Machine-learning estimates, not calculations

At the ML-r²SCAN+rVV10 level, the Pnnm PtGe2 (110)/C2/m TiO (20-1) interface shows an ideal work of separation of 2.3 J/m2.
At the ML-r²SCAN+rVV10 level, TiN (001)/MgSiN2 (100) (remark: this method failed its lab check) shows an ideal work of separation of 1.5 J/m2.
According to ML-r²SCAN+rVV10, the P4/mcc NbTe4 (100)/P63/mmc Co (10-10) interface has an ideal work of separation of 1.6 J/m2.
At the ML-r²SCAN+rVV10 level, the Fm-3m LaMg3 (100)/P-31m PbSb2O6 (10-12) interface (remark: this method failed a lab check: work of separation) shows an ideal work of separation of 3.8 J/m2.
At the ML-r²SCAN+rVV10 level, the Pm-3m ZrRh3 (100)/I4/mmm La2BiO2 (103) interface shows an ideal work of separation of 2.2 J/m2.
According to ML-r²SCAN+rVV10, F-43m ZnTe(110) on Pa-3 SrN2O6(110) has an ideal work of separation of 0.2 J/m2.
At the ML-r²SCAN+rVV10 level, the P63mc Ru7B3 (0001)/P-3m1 Ti2O (0001) interface shows an ideal work of separation of 6.3 J/m2.
According to ML-r²SCAN+rVV10, Pm-3m SrTl(110) on Fm-3m SrSe(100) (remark: this method failed a lab check: work of separation) has an ideal work of separation of 0.5 J/m2.
According to ML-r²SCAN+rVV10, the P213 FeSi (100)/I-42d AgGaSe2 (101) interface has an ideal work of separation of 1.4 J/m2.
According to ML-r²SCAN+rVV10, the R-3c GaF3 (01-12)/4H SiC (0001)A interface has an ideal work of separation of 2.4 J/m2.
According to ML-r²SCAN+rVV10, Pm-3m ZrRu(110) on R-3m KLaTe2(10-11) (remark: this method failed a lab check: work of separation) has an ideal work of separation of 1.2 J/m2.
At the ML-r²SCAN+rVV10 level, the P63/mmc Co (10-10)/P2/c GdTaO4 (010) interface (remark: this method failed a lab check: work of separation) shows an ideal work of separation of 1.2 J/m2.
At the ML-r²SCAN+rVV10 level, the P21/m HfS3 (001)/R3m RbIO3 (11-20) interface shows an ideal work of separation of 0.3 J/m2.
According to ML-r²SCAN+rVV10, the C2/m TaSb2 (10-1)/Cmcm InI (010) interface (remark: this method failed a lab check: work of separation) has an ideal work of separation of 0.5 J/m2.
At the ML-r²SCAN+rVV10 level, the P63/mmc MoSe2 (0001)/P-3m1 HfSe2 (0001) interface shows an ideal work of separation of 0.3 J/m2.
According to ML-r²SCAN+rVV10, Pm-3m CoAl(110) on Fm-3m ThP(100) has an ideal work of separation of 2.3 J/m2.
According to ML-r²SCAN+rVV10, Pb(111) on YSi(111) (CrB structure) (remark: this method has passed no lab check, and failed one on pairs that react) has an ideal work of separation of 1.2 J/m2.
According to ML-r²SCAN+rVV10, the P63/mmc Ti (10-10)/Fm-3m VN (100) interface has an ideal work of separation of 4.6 J/m2.
According to ML-r²SCAN+rVV10, C2/m NbAs2(20-1) on P-3m1 NiTe2(0001) has an ideal work of separation of 0.8 J/m2.
According to ML-r²SCAN+rVV10, the Fddd TiGe2 (010)/P4/mmm Ba2Nb5O9 (001) interface has an ideal work of separation of 1.3 J/m2.
At the ML-r²SCAN+rVV10 level, I4/mmm Mn3Ga(001) on Pnnm OsAs2(010) (remark: this method failed a lab check: work of separation) shows an ideal work of separation of 3 J/m2.
At the ML-r²SCAN+rVV10 level, P6/mmm YB2(10-11) on P63/mmc NiAs(10-10) shows an ideal work of separation of 2 J/m2.
At the ML-r²SCAN+rVV10 level, the I4/mmm Th2N2Te (101)/P-3m1 SrMg2Sb2 (0001) interface shows an ideal work of separation of 0.9 J/m2.
At the ML-r²SCAN+rVV10 level, Fd-3m YIr2(111) on P6/mmm ZrB2(0001) shows an ideal work of separation of 5.5 J/m2.